# Values estimated by a neural network for real and hypothetical materials (not simulated directly)

When the PbCl2 homobilayer is calculated with ML-r2SCAN+rVV10 (remark: this method failed a lab check), the work of separation is 0.254 J m⁻². We ran ML-r2SCAN+rVV10 on the Sb2SeS2 homobilayer (remark: this method failed a lab check) and found that its work of separation is 0.287 J m⁻². When the FeOCl homobilayer is calculated with ML-r2SCAN+rVV10 (remark: this method failed a lab check), the work of separation is 0.222 J m⁻². When the Ta2O3 homobilayer is calculated with ML-r2SCAN+rVV10 (remark: this method failed a lab check), the work of separation is 0.429 J m⁻². We ran ML-r2SCAN+rVV10 on the Li2BrF(H2O) homobilayer (remark: this method failed a lab check) and found that its work of separation is 0.468 J m⁻². We ran ML-r2SCAN+rVV10 on bilayer black phosphorus (remark: this method failed a lab check) and found that its work of separation is 0.374 J m⁻². We ran ML-r2SCAN+rVV10 on bilayer CoNiSe4 (remark: this method failed a lab check) and found that its work of separation is 0.686 J m⁻². When the PdSe homobilayer is calculated with ML-r2SCAN+rVV10 (remark: this method failed a lab check), the work of separation is 0.573 J m⁻². When bilayer NbI2 is calculated with ML-r2SCAN+rVV10 (remark: this method failed a lab check), the work of separation is 0.240 J m⁻². We ran ML-r2SCAN+rVV10 on the ZrTeS homobilayer (remark: this method failed a lab check) and found that its work of separation is 0.283 J m⁻². When the AlSiSe3 homobilayer is calculated with ML-r2SCAN+rVV10 (remark: this method failed a lab check), the work of separation is 0.246 J m⁻². When BL As2S3 (SG #2) is calculated with ML-r2SCAN+rVV10 (remark: this method failed a lab check), the work of separation is 0.261 J m⁻². We ran ML-r2SCAN+rVV10 on the BiBr3 homobilayer (remark: this method failed a lab check) and found that its work of separation is 0.179 J m⁻². When the CdTeCl3(H2Cl) homobilayer is calculated with ML-r2SCAN+rVV10 (remark: this method failed a lab check), the work of separation is 0.233 J m⁻². We ran ML-r2SCAN+rVV10 on the Ta3TeBr7 homobilayer (remark: this method failed a lab check) and found that its work of separation is 0.251 J m⁻².